Approximate values from a learned model for materials that may not exist

With ML-DFT-r2SCAN, we obtain for Nb2Ge3Mn (R-3m) a ħω_p of 2.67 eV.